Output of a DFT surrogate for possibly hypothetical materials

Formula & Symmetry & Method & Result \\
\hline
ScNiCuRh & F-43m & ML-r2SCAN & interband ε2 (0.5 eV) 43.0 \\
SiAsCl & P3m1 & ML-r²SCAN+rVV10 & universal anisotropy index 5.9 \\